Compound	Space group	Case	Theory	Result
tetragonal LaAcGeSi	I4₁/amd	-	ML-r2SCAN	bulk modulus 62 GPa
Sm5Th3N8	R-3m	neutral N vacancy, N-rich	ML-r2SCAN	formation energy 4.22 eV